Machine-learning estimates for materials that may not exist

Q: What does ML-DFT-r2SCAN give for RbAg3Se2 in C2/m?
A: The hole mass is 0.68 m_e.

Q: What does ML-DFT-r2SCAN give for TaPaSrO6 in P-31c?
A: The hole mass is 3.3 m_e.

Q: What does ML-r²SCAN+rVV10 give for K8HBr3Cl4 in R-3m?
A: The hole mass is 17.9 m_e.

Task: estimate the ML-r²SCAN+rVV10 result for C8H9N3O2S2 in P-1.
Answer: hole mass 6.7 m_e

Task: estimate the ML-r²SCAN, averaged at 300 K, over all directions result for Li2DyScTe2Se2 in P-42c.
Answer: mean hole mass 0.45 mₑ

Q: What does ML-r²SCAN+rVV10 give for Bi2SrTe4 in Pnma?
A: The hole mass is 0.83 m_e.

Q: What does ML-DFT-r2SCAN give for InLuF6 in Pmn2_1?
A: The hole mass is 8.6 m_e.

Q: What does ML-r²SCAN+rVV10 give for In3TaSe4 in P3m1?
A: The hole mass is 0.63 m_e.

Q: What does ML-r²SCAN+U give for NiRbYBr6 in P-31c?
A: The hole mass is 7.5 m_e.

Task: estimate the ML-r²SCAN+U result for Sr3FeScO6 in R-3c.
Answer: hole mass 7.2 m_e

Q: What does ML-DFT-r2SCAN give for AlSc2YS6 in R3?
A: The hole mass is 0.93 m_e.

Q: What does ML-DFT-r2SCAN give for Fe2RbCsO6 in I4/m?
A: The hole mass is 10.0 m_e.

Q: What does ML-DFT-r2SCAN give for CuRb2F4 in I4/mmm?
A: The hole mass is 2.10 m_e.

Task: estimate the ML-r²SCAN+rVV10 result for P4N3Cl11 in R3.
Answer: hole mass 11.8 m_e

Q: What does ML-DFT-r2SCAN give for Ca5Ge2Po2 in I41/acd?
A: The hole mass is 0.79 m_e.

Q: What does ML-r²SCAN+U+rVV10 give for Ni3Zr2HfBr18 in R3?
A: The hole mass is 4.9 m_e.